ML-r²SCAN+rVV10 predicts that melt-quenched amorphous Nb$_{13.1}$Si$_{11.5}$Ti$_{6.5}$O$_{68.8}$ (remark: a learned potential made the glass) has a formation energy per atom (E$_{form}$) of -2.96 eV/atom.
ML-r2SCAN predicts that the (001) surface of Hf3Cr (P4/nmm) has a WF of 3.57 eV.
ML-r²SCAN+rVV10 predicts that the KSmW$_{2}$O$_{8}$ (110) surface (C2/c) (remark: 4f levels left out) has an IP of 6.70 eV.
ML-r²SCAN with hybrid band edges predicts that the 3C-SiC–a-TiO$_{2}$ interface (remark: a learned potential made the glass; this method failed a lab check) has an electron injection barrier of 0.71 eV.